Machine-learning estimates, not calculations

monoclinic hafnium oxide, titanium–hydrogen complex ($\mathrm{Ti_{Hf}}$–$\mathrm{H_{i}}$)
functional: surrogate hybrid DFT (HSE06)
binding energy of the complex for neutral defects (isolated defects minus complex): 2.28 eV

A-type lanthanum oxide, carbon–chlorine complex ($\mathrm{C_{La}}$–$\mathrm{Cl_{i}}$)
functional: ML-estimated hybrid DFT (HSE06)
binding energy of the complex for $\mathrm{C_{La}}^{•}$ + $\mathrm{Cl_{i}}^{•}$ ⇌ ($\mathrm{C_{La}}$-$\mathrm{Cl_{i}}$)$^{••}$ (isolated defects minus complex): 0.98 eV

aluminum nitride, niobium-for-aluminum substitution next to an interstitial vanadium atom
functional: ML-hybrid DFT (HSE06)
binding energy of the complex for $\mathrm{Nb_{Al}}$′ + $\mathrm{vanadium_{i}}^{×}$ ⇌ ($\mathrm{Nb_{Al}}$-$\mathrm{vanadium_{i}}$)′ (isolated defects minus complex): 2 eV

silicon, aluminum–hafnium complex (AlSi–HfSi)
functional: surrogate hybrid DFT (HSE06)
binding energy of the complex for Fermi energy at the valence band edge (isolated defects minus complex): 0.43 eV

ceria (CeO2) (Fm-3m), La on Ce's site next to N on O's site
functional: ML-predicted hybrid DFT (HSE06)
binding energy of the complex for $\mathrm{La_{Ce}}$′ + $\mathrm{N_{O}}^{×}$ ⇌ ($\mathrm{La_{Ce}}$-$\mathrm{N_{O}}$)′ (isolated defects minus complex): 0.18 eV

HZO (Pc, #7), rhenium–tungsten complex (ReZr–WHf), alloy in an ordered configuration
functional: ML-hybrid DFT (HSE06)
binding energy of the complex for $\mathrm{Re_{Zr}}$′′ + $\mathrm{W_{Hf}}$′ ⇌ ($\mathrm{Re_{Zr}}$-$\mathrm{W_{Hf}}$)′′′ (isolated defects minus complex): 0.47 eV

beta-gallium oxide, copper–fluorine complex (CuGa–FO)
functional: ML-estimated hybrid DFT (HSE06)
binding energy of the complex for $\mathrm{Cu_{Ga}}$′ + $\mathrm{F_{O}}^{•}$ ⇌ ($\mathrm{Cu_{Ga}}$-$\mathrm{F_{O}}$)$^{×}$ (isolated defects minus complex): 1.06 eV

sapphire (alumina), carbon–copper complex ($\mathrm{C_{O}}$–$\mathrm{Cu_{i}}$)
functional: estimated hybrid DFT (HSE06)
binding energy of the complex for neutral defects (isolated defects minus complex): 5.65 eV